To the reader: each result here is what a machine-learned model estimates the named functional would give, not a calculation or measurement. Some random noise has been added.

In the case of the boron–carbon complex (B_Si–C_Ge) in zinc blende Si0.5Ge0.5 (an ordered alloy), the binding energy (positive if they attract) (between neutral defects) from estimated HSE is -0.6 eV.
When a single magnesium atom replacing Si at the interface of Si(100) with an overlayer of Na (remark: an idealized interface) is treated with estimated r²SCAN, the interfacial segregation energy (energy at the preferred interface site, taking the semiconductor interior as zero) is -2.3 eV.
The estimated HSE data give the association energy (neutral defects, positive = bound) for a defect pair of interstitial Zn and O-site Si in α-quartz germanium dioxide (P3121) as about 2.01 eV.
System: the titanium–chromium complex (Ti_Si–Cr_i) in 3C-silicon carbide; functional: estimated HSE; Eb (neutral pair from neutral constituents, positive means attraction): 1.35 eV.
Question: For a vacancy decorated with one In and three Zn on adjacent substitutional sites in diamond cubic silicon (No. 227) (remark: all defects neutral), what is the cumulative binding energy in estimated HSE? Answer: 6.6 eV.
When the Ru(Zn)–Oᵢ center in zinc-blende ZnS is treated with estimated HSE, the binding energy (positive if they attract) (between neutral defects) is 3.1 eV.
If you need the complex binding energy (energy released on pairing) for neutral defects for a Sb–Re defect pair (SbO–ReAl) in alpha-aluminum oxide, estimated HSE gives 1.59 eV.
Estimated r2SCAN+rVV10 predicts the separation energy per unit area (after relaxation, impurity kept on the side that minimizes the energy) for Ag(001)/TaSi$_{2}$(11$\bar{2}$1) (C40 type) with 6.9 magnesium atoms per square nanometre between film and substrate (remark: this method has passed no lab check, and failed one on pairs that react) to be 2.09 J/m^2.
The short answer is that the estimated r²SCAN segregation energy per dopant atom for substitutional carbon on the Si site at the buried interface of AuZn-covered Si(110) (remark: an idealized interface) is -0.65 eV.
